Approximate values from a learned model for known or invented materials (not calculations).

With ML-r2SCAN, we obtain for ZnPtTeO6 in P4_2nm a zero point energy of 72.9 meV/atom. Calculations on MgSb2O4 in Pbcn with ML-r2SCAN+rVV10 yield a zero point energy of 61.7 meV/atom. With ML-r2SCAN+rVV10, we obtain for GdOCl in P4/nmm a zero point energy of 45.1 meV/atom. Calculations on Np3U3Sn4S4 in P-3m1 with ML-r2SCAN yield a zero point energy of 24.6 meV/atom.